Q: What does ML-r²SCAN+rVV10 give for Ce6GaTe4S8 in Pmm2?
A: The compression modulus is 58 GPa.

Task: estimate the ML-r2SCAN result for a (1 1 0)-oriented surface of intermetallic MnFeNi4 in P4/mmm.
Answer: E_vac − E_F 4.72 eV

Q: What does ML-HSE06 give for the rubidium potassium cesium bromide Rb2K3CsBr6 in R-3?
A: The predicted bandgap energy is 5.51 eV.

Task: estimate the ML model of a learned potential result for amorphous Al81Sb19 oxynitride with 39% N.
Answer: density ρ 3.66 g/cc

Q: What does ML-r²SCAN with HSE06 band edges give for Se on Bi's site in Al2BiSb in R3m (remark: further charges may be stable)?
A: The (1+/0) thermodynamic transition level above the valence band edge is 1.01 eV.

Q: What does ML-r²SCAN+rVV10 give for Al7Ge13Si4Te8 in P3m1?
A: The average linear thermal expansion coefficient at room temperature is 6.5 ppm/K.

Q: What does ML-r²SCAN with HSE06's shift give for non-crystalline 85.1ZrO2·14.9La2O3 (remark: a learned potential made the glass; this method failed a lab check)?
A: The predicted E_Tauc is 5.18 eV.

Q: What does ML-HSE06, on the structure from r²SCAN give for the barium vanadium oxide Ba3VO6 in Cmc2_1?
A: The ε_∞ is 3.78.

Task: estimate the ML-r2SCAN result for TiAl3 on H-terminated diamond(111).
Answer: interfacial energy 0.71 J m-2

Q: What does ML-r2SCAN give for Br-doped Ta at 450 K?
A: The free energy of grain boundary segregation is -1.58 eV.

Q: What does ML-HSE06 give for interstitial Sn in Zn3Ni3Sn4 in I-43d (remark: further charges may be stable)?
A: The (1+/0) thermodynamic transition level above the valence band edge is 0.62 eV.

Q: What does ML-r²SCANh give for NaZn2SiSe2S2 in C2/m (remark: without LO-TO splitting)?
A: The highest-frequency Γ mode without LO–TO splitting is 537 cm-1.

Task: estimate the ML-HSE06 result for N on the Te site in SiAsTe3 in R-3 (remark: further charges may be stable).
Answer: (0/1-) thermodynamic transition level above the valence band edge 0.00 eV

Q: What does ML-HSE06 give for magnesium titanium trioxide (MgTiO3) in Imma?
A: The ε_∞ is 4.13.

Task: estimate the ML-r2SCAN result for a neutral Cu vacancy in strontium copper palladium telluride SrCuPdTe4 in I-4 (copper-rich environment).
Answer: defect formation enthalpy ΔH_f 0.50 eV

Q: What does an ML model of a learned potential give for non-crystalline La0.39Si0.37Ta0.24O1.473N0.302?
A: The density ρ is 5.64 g/cc.